# Surrogate-model predictions for materials that may not exist

SrRu2Ge (Pmmn) by ML-DFT-r2SCAN -> resistivity ρ at 300 K 33.9 μΩ cm
Pt(001)/WSi-terminated W5Si3(110) by ML-r2SCAN+rVV10 (remark: this method failed a lab check) -> interfacial work of separation 5.50 J/m2
TaY (Pnma) by ML-DFT-r2SCAN -> predicted VBM–CBM gap 0.00 eV
Bi2Nb8NaKO24 (P2_1/c) by ML-DFT-r2SCAN -> predicted VBM–CBM gap 3.01 eV
MgCa2P2 (Cmc2_1) by ML-r2SCAN and r2SCAN+rVV10 -> low-frequency dielectric constant 14.0
orthorhombic Pd2B(010)/orthorhombic ZnSiN2(100) contact by ML-r2SCAN+rVV10 with HSE06 band edges (remark: this method failed a lab check) -> Schottky barrier to the conduction band 2.78 eV
trigonal Sc2C(01-11)/orthorhombic MoO3(100) contact by ML-r2SCAN+rVV10 with HSE06 band edges (remark: this method failed a lab check) -> Schottky barrier to the conduction band 0.23 eV
RhTi3H2 (P6_3/mmc) by ML-DFT-r2SCAN -> bulk modulus B_0 160 GPa
GaSb0.6875As0.3125/In0.125Al0.875As0.5Sb0.5 heterojunction grown on In0.125Al0.875Sb(001) by ML-HSE06+SOC (remark: this method failed a lab check) -> barrier height for electrons going from the first layer to the second layer 0.62 eV
interface between NiSi and Ge(001) by ML-r2SCAN with HSE06 band edges (remark: this method failed a lab check) -> Schottky barrier to the conduction band 0.58 eV
crystalline HfV on amorphous Al2O3 with 4.5 O/nm² between them by ML-DFT-r2SCAN (remark: a learned potential made the glass; this method failed a lab check) -> effective work function 3.44 eV
NbPdSi (P-62m) by ML-r2SCAN+rVV10 -> bulk modulus B_0 210 GPa
AgSbO3 (C2/m) by ML-DFT-HSE06 -> electronic dielectric constant 3.87
Co(0001)/Mg2SiO4(100) by ML-r2SCAN+rVV10 (remark: this method failed a lab check) -> interfacial work of separation 1.03 J/m2
amorphous ZrO2 with a WHf overlayer by ML-DFT-r2SCAN (remark: a learned potential made the glass; this method failed a lab check) -> effective work function 3.74 eV
Al3V2Ti4C3 (C2/c), neutral missing Ti atom (Va(Ti)), μ_Ti at the Ti-rich limit by ML-r2SCAN+rVV10 -> energy of formation 4.87 eV
SnSrTeO6 (P312), N atom occupying an O lattice site (N(O)) by ML-DD-RSH-CAM (remark: further charges may be stable) -> transition level ε(0/-) measured from the VBM 4.69 eV
spinel Rh2NiS4, Rh and Ni on each other's sites, charge: 0 by ML-DFT-r2SCAN -> formation energy of a pair of neighbouring anti-site defects 0.66 eV
Sr4Zr5 (P4_12_12) by ML-DFT-r2SCAN (remark: without LO-TO splitting) -> highest Γ-point phonon frequency 193 cm⁻¹
monolayer MoS2 on NbS2 by ML-r2SCAN+rVV10 with HSE06 band edges (remark: this method failed a lab check) -> Schottky barrier to the conduction band 1.74 eV
Ge0.96875Si0.03125/Al0.25In0.75P heterojunction grown on Si0.5Ge0.5(001) by ML-HSE06+SOC (remark: this method failed a lab check) -> barrier height for holes going from the first layer to the second layer 1.01 eV
Zn4CdSe5 (R3m), Pr atom occupying a Cd lattice site (Pr(Cd)), in the growth regime where the defect forms most readily by ML-r2SCAN with HSE06 band edges (remark: further charges may be stable) -> formation energy (E_F = E_g/2) 1.18 eV
Au3Ni8Ga9Sc15 (I4/mmm) by ML-DFT-r2SCAN -> resistivity ρ at 300 K 82 μΩ cm
amorphous La66Co28Hf6 by ML-DFT-r2SCAN (remark: a learned potential made the glass) -> ρ 6.97 g/cc